Estimates from a network trained on simulations (not calculations).

SrZr₀.₅Sn₀.₅O₃/SrHf₀.₂₅Sn₀.₇₅O₃ on a (001) NaSbO₃ substrate; an ML model of a dielectric-dependent hybrid with spin–orbit coupling (remark: this method failed a lab check); CBM of the second layer relative to the first layer: -1.18 eV